Surrogate-model predictions

Q: What does ML-estimated r2SCAN+rVV10 give for the cubic ScSe(100)/α-B₆O(0001) interface (remark: this method failed a lab check: work of separation)?
A: The separation work is 2.21 J m-2.